Estimates from a network trained on simulations for materials that may not exist

We ran ML-HSE06 + SOC on the InAlP (In fraction 0.3125)/Ge heterojunction, pseudomorphic on InP(001) (remark: this method failed a lab check) and found that its valence band offset of In$_{0.3125}$Al$_{0.6875}$P with respect to Ge is -1.21 eV.
When the AlSb/ZnSe heterojunction, pseudomorphic on GaP(110) is calculated with ML-HSE06 + SOC (remark: this method failed a lab check), the valence band offset of AlSb with respect to ZnSe is 1.77 eV.
When the In$_{0.3125}$Ga$_{0.6875}$As$_{0.5625}$Sb$_{0.4375}$/Hg$_{0.4375}$Zn$_{0.125}$Mg$_{0.4375}$Se heterojunction, pseudomorphic on GaAs(001) is calculated with ML-HSE06 + SOC (remark: this method failed a lab check), the valence band offset of In$_{0.3125}$Ga$_{0.6875}$As$_{0.5625}$Sb$_{0.4375}$ with respect to Hg$_{0.4375}$Zn$_{0.125}$Mg$_{0.4375}$Se is 1.35 eV.
We ran ML-HSE06 + SOC on the Al$_{0.3125}$Ga$_{0.6875}$As$_{0.875}$Sb$_{0.125}$/SiGe (Ge fraction 0.46875) heterojunction, pseudomorphic on Ge(001) (remark: this method failed a lab check) and found that its valence band offset of Al$_{0.3125}$Ga$_{0.6875}$As$_{0.875}$Sb$_{0.125}$ with respect to Si$_{0.53125}$Ge$_{0.46875}$ is -0.18 eV.
We ran ML-HSE06 + SOC on the ZnCdSe (Zn fraction 0.25)/ZnMgSe (Zn fraction 0.125) heterojunction, pseudomorphic on In$_{0.5}$Ga$_{0.5}$As(001) (remark: this method failed a lab check) and found that its valence band offset of Zn$_{0.25}$Cd$_{0.75}$Se with respect to Zn$_{0.125}$Mg$_{0.875}$Se is 0.79 eV.
When the HgZnS (Hg fraction 0.5625)/InAlP (In fraction 0.6875) heterojunction, pseudomorphic on Ge(110) is calculated with ML-HSE06 + SOC (remark: this method failed a lab check), the valence band offset of Hg$_{0.5625}$Zn$_{0.4375}$S with respect to In$_{0.6875}$Al$_{0.3125}$P is -0.41 eV.
When the GaAs/AlAsSb (Sb fraction 0.1875) heterojunction, pseudomorphic on GaP(001) is calculated with ML-HSE06 + SOC (remark: this method failed a lab check), the valence band offset of GaAs with respect to AlAs$_{0.8125}$Sb$_{0.1875}$ is 0.19 eV.
We ran ML-HSE06 + SOC on the In$_{0.5}$Al$_{0.1875}$Ga$_{0.3125}$As/ZnS$_{0.3125}$Se$_{0.5625}$Te$_{0.125}$ heterojunction, pseudomorphic on InP(001) (remark: this method failed a lab check) and found that its valence band offset of In$_{0.5}$Al$_{0.1875}$Ga$_{0.3125}$As with respect to ZnS$_{0.3125}$Se$_{0.5625}$Te$_{0.125}$ is 0.48 eV.
When the GaAsP (P fraction 0.6875)/GaP heterojunction, pseudomorphic on AlP(001) is calculated with ML-HSE06 + SOC (remark: this method failed a lab check), the valence band offset of GaAs$_{0.3125}$P$_{0.6875}$ with respect to GaP is 0.22 eV.
When In0.625Ga0.375P/AlP0.375Sb0.625 on GaAs(001) is calculated with ML-HSE06 + SOC (remark: this method failed a lab check), the valence band offset of In$_{0.625}$Ga$_{0.375}$P with respect to AlP$_{0.375}$Sb$_{0.625}$ is -0.73 eV.
We ran ML-HSE06 + SOC on the AlAsSb (Sb fraction 0.3125)/AlGaSb (Al fraction 0.75) heterojunction, pseudomorphic on GaSb(001) (remark: this method failed a lab check) and found that its valence band offset of AlAs$_{0.6875}$Sb$_{0.3125}$ with respect to Al$_{0.75}$Ga$_{0.25}$Sb is -0.31 eV.
We ran ML-HSE06 + SOC on the SiGe (Ge fraction 0.15625)/Ge heterojunction, pseudomorphic on Si$_{0.25}$Ge$_{0.75}$(001) (remark: this method failed a lab check) and found that its valence band offset of Si$_{0.84375}$Ge$_{0.15625}$ with respect to Ge is -0.58 eV.